None of the values below was calculated or measured; each is a machine-learned estimate of what the named method would yield. Some random noise has been added.

In the surrogate HSE06 description of a single Cr interstitial attached to the vacancy-centred Zn4V cluster in germanium (remark: all defects neutral), the stepwise interstitial binding energy is 1.8 eV.
Estimated interface segregation energy (referenced to the dopant inside the semiconductor, negative if the best interface site attracts it) for a single vanadium interstitial sitting between the CaSi film and the Ge(110) surface (remark: an idealized interface) (surrogate r2SCAN): about -0.61 eV.
Surrogate HSE06 puts the pair binding energy for the nearest-neighbour pair of the Si-on-Ge substitution and As occupying one Ge site in Ge (remark: all defects neutral) at 0.5 eV.
For an interstitial Cl atom adjacent to a single In atom replacing Zr in ZrO2, surrogate HSE06 gives the neutral complex binding energy as 0.3 eV.
The short answer is that the surrogate HSE06 defect binding energy (pair and separate parts all uncharged, positive means bound) for Na occupying one Si site paired with the Fe interstitial at nearest-neighbour distance in SiGe, ordered as zinc blende (the real alloy is random) is 1.8 eV.
If you need the segregation energy (final minus initial energy as the dopant leaves the semiconductor interior for the best interface site) for the Na interstitial at the interface of RuZn3 on Si(001) (remark: an idealized interface), surrogate r2SCAN gives about -2.11 eV.
[surrogate r2SCAN] The bulk-to-interface transfer energy (dopant energy at the best interface site minus that in the semiconductor) for a single Ru interstitial at the interface between VSi2 and Ge(110) (remark: an idealized interface) is -3.15 eV.
In the surrogate HSE06 description of Sr at a site normally held by B and interstitial Cl side by side in bulk hexagonal BN, the defect binding energy (pair and separate parts all uncharged, positive means bound) is 1.7 eV.
What does surrogate HSE06 give for the pair binding energy of interstitial Sc in the first coordination shell of substitutional W on the Ti site in anatase TiO2 (remark: all defects neutral)? 1.6 eV.
Result for Pd(001) on Pd-ended delafossite-type PdCoO2(0001) with 13.4 B atoms per square nanometre between them (remark: not checked against measurements), surrogate r2SCAN level, relaxed work of adhesion: 4.0 J/m2.
The entry for a film of In(101) on MgF2(110) (rutile structure) with S at a dose of 2.0e14 cm^-2 at the interface (remark: this method failed a lab check: a work of adhesion's change between two substrates) records the surrogate r2SCAN+rVV10 work of separation (relaxed separated slabs minus the joined interface, per unit area, with the impurity on its preferred side) as 0.4 J/m².
In surrogate HSE06, the attachment energy (one extra neutral interstitial joining a neutral cluster, positive if bound) associated with an interstitial Ta atom trapped by a monovacancy with four Ge substituted in its first shell in silicon is about 2.7 eV.
Note on CaGe (CrB type) on Si(001) with an interstitial Ag atom at the interface (remark: an idealized interface): interfacial segregation energy (energy at the preferred interface site, taking the semiconductor interior as zero) with surrogate r2SCAN is about -1.7 eV.
Surrogate r2SCAN interfacial work of separation (both surfaces relaxed, impurity retained by the one that binds it more strongly) for the V(110)/rhombohedral perovskite-type LaAlO3(11-20) boundary decorated with 9.9e14 atoms/cm² of O (remark: not checked against measurements): about 1.68 J/m2.
Evaluating the segregation energy (final minus initial energy as the dopant leaves the semiconductor interior for the best interface site) for interstitial C in the interfacial region of W/Ge(111) (remark: an idealized interface) with surrogate r2SCAN gives about -2.7 eV.
Next is the nearest-neighbour pair of the H-on-Ge substitution and one Cd atom in place of a host Si atom in SiGe, where surrogate HSE06 puts the pair dissociation energy (energy needed to split the neutral pair into isolated neutral defects) at about 2.0 eV.
The surrogate HSE06 functional places the binding energy (drop in energy from two distant neutral defects to one neutral pair) for the nearest-neighbour configuration of Pt on the Ge sublattice and Sr on the Ge sublattice in SiGe, ordered as zinc blende (the real alloy is random) at 0.95 eV.
The neutral-pair binding energy for an empty O lattice site and the P_O substitutional defect on neighbouring sites in crystalline InGaZnO4, with Ga and Zn ordered in rows, according to surrogate HSE06, is 1.85 eV.
